Machine-learning estimates (not simulated directly):

Calculations on BaMgO6Si2 [I4_1/acd] (at 300 K) with ML-DFT-r2SCAN yield a heat capacity weighted anharmonic linewidth percent of frequency of 3.3.
With ML-DFT-r2SCAN, we obtain for In2Li2S6Si [Cc] (at 300 K) a heat capacity weighted anharmonic linewidth percent of frequency of 2.7.
Calculations on CaGa2GeO6 [C2/c] (at 300 K) with ML-DFT-r2SCAN yield a heat capacity weighted anharmonic linewidth percent of frequency of 2.4.
Calculations on AlCoNiSe4 [P4_122] (at 300 K) with ML-r2SCAN+U yield a heat capacity weighted anharmonic linewidth percent of frequency of 0.7.
With ML-DFT-r2SCAN, we obtain for La2O7Si2 [P-1] (at 300 K) a heat capacity weighted anharmonic linewidth percent of frequency of 2.3.
With ML-r2SCAN+rVV10, we obtain for FNZr [P3_1] (at 300 K) a heat capacity weighted anharmonic linewidth percent of frequency of 2.1.
With ML-DFT-r2SCAN, we obtain for Rb8Sr3Ca9I32 [Cmcm] (at 300 K) a heat capacity weighted anharmonic linewidth percent of frequency of 6.0.
Calculations on RbS2Sb [P2_1/c] (at 300 K) with ML-DFT-r2SCAN yield a heat capacity weighted anharmonic linewidth percent of frequency of 5.4.
With ML-r2SCAN+U, we obtain for B6Fe4O13 [I-43m] (at 300 K) a heat capacity weighted anharmonic linewidth percent of frequency of 0.8.
With ML-DFT-r2SCAN, we obtain for CaY2Se4 [Pnma] (at 300 K) a heat capacity weighted anharmonic linewidth percent of frequency of 1.6.
Calculations on Cs2Cr6NiPd3F28 [Pmc21] (at 300 K) with ML-r2SCAN+U yield a heat capacity weighted anharmonic linewidth percent of frequency of 3.8.
Calculations on GeO3Pd [R-3] (at 300 K) with ML-r2SCAN+U yield a heat capacity weighted anharmonic linewidth percent of frequency of 1.0.
With ML-DFT-r2SCAN, we obtain for Ag2Ba3CrF13 [I-4] (at 300 K) a heat capacity weighted anharmonic linewidth percent of frequency of 7.9.
With ML-r2SCAN+rVV10, we obtain for As4Ca4Sn [Cc] (at 300 K) a heat capacity weighted anharmonic linewidth percent of frequency of 2.4.
With ML-DFT-r2SCAN, we obtain for Bi2In2O7Ra [C2] (at 300 K) a heat capacity weighted anharmonic linewidth percent of frequency of 3.9.
Calculations on GeHf3O8 [P4_2/mnm] (at 300 K) with ML-DFT-r2SCAN yield a heat capacity weighted anharmonic linewidth percent of frequency of 1.8.